Machine-learning estimates, not calculations

Calculations on ilmenite-type CaSnO3(10-14) covered by cubic SrHg(110) with ML-estimated r²SCAN+rVV10 (remark: this method failed a lab check: work of separation) yield an interface separation energy of 1.72 J m⁻².

With ML-estimated r²SCAN+rVV10, we obtain for monoclinic InTaO4(010) covered by cubic YZn(100) (remark: this method failed a lab check: work of separation) an interface separation energy of 3.2 J m⁻².

Calculations on hexagonal GaS(0001) covered by orthorhombic TcP3(100) with ML-estimated r²SCAN+rVV10 yield an interface separation energy of 0.25 J m⁻².

Calculations on tetragonal Zr3Ge(100) covered by fcc Pt(100) with ML-estimated r²SCAN+rVV10 yield an interface separation energy of 5.67 J m⁻².

With ML-estimated r²SCAN+rVV10, we obtain for P6222 NbGe2(10-10) on I4/mcm Mo5Ge3(100) an interface separation energy of 2.66 J m⁻².

Calculations on cubic InP(100) covered by cubic CoCr2O4(100) with ML-estimated r²SCAN+rVV10 yield an interface separation energy of 2.32 J m⁻².

Calculations on cubic LaMg2(111) covered by hexagonal Pt2B(0001) with ML-estimated r²SCAN+rVV10 yield an interface separation energy of 3.77 J m⁻².

With ML-estimated r²SCAN+rVV10, we obtain for cubic PdCu3(111) covered by hexagonal TaB2(10-11) an interface separation energy of 3.09 J m⁻².

Calculations on cubic BAs(100) covered by L12 Ni3Si(100) with ML-estimated r²SCAN+rVV10 (remark: this method failed a lab check: work of separation) yield an interface separation energy of 4.03 J m⁻².

Calculations on rhombohedral NaInSe2(01-12) covered by tetragonal Cu2S(100) with ML-estimated r²SCAN+rVV10 yield an interface separation energy of 0.47 J m⁻².

With ML-estimated r²SCAN+rVV10, we obtain for cubic BaF2(110) covered by cubic CoSi(110) (remark: this method failed a lab check: work of separation) an interface separation energy of 0.81 J m⁻².

With ML-estimated r²SCAN+rVV10, we obtain for orthorhombic Rh2S3(010) covered by cubic Ag3PO4(110) an interface separation energy of 1.02 J m⁻².

Calculations on Fm-3m ThN(100) on F-43m AlAs(110) with ML-estimated r²SCAN+rVV10 (remark: this method failed a lab check: work of separation) yield an interface separation energy of 1.31 J m⁻².

Calculations on La(001) on an ilmenite-type MgTiO3(0001) substrate with ML-estimated r²SCAN+rVV10 (remark: this method failed a lab check: a work of adhesion's change between two substrates) yield a work of interfacial separation per unit area of 1.41 J m⁻².

Calculations on Cmcm HfGe2(021) on Pm-3m ThRh3(110) with ML-estimated r²SCAN+rVV10 yield an interface separation energy of 4.17 J m⁻².

Calculations on R-3m MoB2(10-14) on P63/mmc MoSe2(0001) with ML-estimated r²SCAN+rVV10 (remark: this method failed a lab check: work of separation) yield an interface separation energy of 0.74 J m⁻².

With ML-estimated r²SCAN+rVV10, we obtain for tetragonal Fe2B(001) covered by orthorhombic HfSi(001) an interface separation energy of 3.82 J m⁻².

With ML-estimated r²SCAN+rVV10, we obtain for P63/mmc Ti2GaC(0001) on Fm-3m NiSi2(110) an interface separation energy of 4.35 J m⁻².

Calculations on Mo(110) on a wolframite-type InTaO4(010) substrate with ML-estimated r²SCAN+rVV10 (remark: this method failed a lab check: a work of adhesion's change between two substrates) yield a work of interfacial separation per unit area of 2.37 J m⁻².

Calculations on rhombohedral KNdS2(0001) covered by NaCl-type ThGe(100) with ML-estimated r²SCAN+rVV10 (remark: this method failed a lab check: work of separation) yield an interface separation energy of 0.28 J m⁻².

With ML-estimated r²SCAN+rVV10, we obtain for orthorhombic Sc2Se3(001) covered by cubic LaZn(110) (remark: this method failed a lab check: work of separation) an interface separation energy of 1.48 J m⁻².

With ML-estimated r²SCAN+rVV10, we obtain for cubic AuZn(100) covered by tetragonal Hf2Ge(101) an interface separation energy of 3.07 J m⁻².

With ML-estimated r²SCAN+rVV10, we obtain for B2 TiRe(100) covered by cubic Nb3Sn(110) an interface separation energy of 6.12 J m⁻².

With ML-estimated r²SCAN+rVV10, we obtain for tetragonal Sn(110) covered by rock-salt NdSb(100) an interface separation energy of 0.97 J m⁻².